Estimates for ideal, clean interfaces

Q: What does estimated r²SCAN+rVV10 give for cubic Fe(110) with a rhombohedral Sb(0001) overlayer?
A: The ideal work of separation (W_sep) is 1.76 J/m^2.

Task: estimate the estimated r²SCAN+rVV10 result for rock-salt HoS(100) with a tetragonal Zr3Te(100) overlayer.
Answer: ideal work of separation (W_sep) 1.7 J/m^2

Task: estimate the estimated r²SCAN+rVV10 result for perovskite YCrO3(100) with a cubic DyH2(110) overlayer (remark: this method failed a lab check: work of separation).
Answer: ideal work of separation (W_sep) 2.27 J/m^2

Task: estimate the estimated r²SCAN+rVV10 result for P213 CoSi(111) on P-3m1 PtS2(0001) (remark: this method failed a lab check: work of separation).
Answer: ideal work of separation (W_sep) 2.37 J/m^2

Task: estimate the estimated r²SCAN+rVV10 result for Fddd BaAu2P4(001) on Fm-3m Ar(111).
Answer: ideal work of separation (W_sep) 0.17 J/m^2

Task: estimate the estimated r²SCAN+rVV10 result for cubic ZrRu(111) with a cubic AcH2(111) overlayer.
Answer: ideal work of separation (W_sep) 2.6 J/m^2

Q: What does estimated r²SCAN+rVV10 give for trigonal SiTe2(0001) with a cubic Ta3Al2C(110) overlayer?
A: The ideal work of separation (W_sep) is 2.42 J/m^2.

Q: What does estimated r²SCAN+rVV10 give for hexagonal MoSe2(0001) with a cubic PtP2(110) overlayer?
A: The ideal work of separation (W_sep) is 0.39 J/m^2.

Q: What does estimated r²SCAN+rVV10 give for Cmcm ZrSi2(010) on P63mc ZnS(10-10) [4H polytype] (remark: this method failed a lab check: work of separation)?
A: The ideal work of separation (W_sep) is 1.69 J/m^2.

Task: estimate the estimated r²SCAN+rVV10 result for tetragonal Ba4Sb2O(101) with an orthorhombic TlI(010) overlayer.
Answer: ideal work of separation (W_sep) 0.55 J/m^2

Task: estimate the estimated r²SCAN+rVV10 result for cubic Nb3Sn(110) with a bcc Mo(110) overlayer.
Answer: ideal work of separation (W_sep) 5.08 J/m^2

Task: estimate the estimated r²SCAN+rVV10 result for P63/mmc Co(10-10) on I4/mmm In(110).
Answer: ideal work of separation (W_sep) 2.4 J/m^2

Q: What does estimated r²SCAN+rVV10 give for hexagonal Co(0001) with a B2 YAg(110) overlayer?
A: The ideal work of separation (W_sep) is 3.12 J/m^2.

Q: What does estimated r²SCAN+rVV10 give for rhombohedral Ge4As2Te7(0001) with a monoclinic TaSe3(10-2) overlayer (remark: this method failed a lab check: work of separation)?
A: The ideal work of separation (W_sep) is 0.22 J/m^2.

Task: estimate the estimated r²SCAN+rVV10 result for orthorhombic ScGe(111) with a hexagonal Ti2AlC(0001) overlayer.
Answer: ideal work of separation (W_sep) 3.32 J/m^2

Q: What does estimated r²SCAN+rVV10 give for R-3m RbSmSe2(10-14) on F-43m GaSb(110)?
A: The ideal work of separation (W_sep) is 0.39 J/m^2.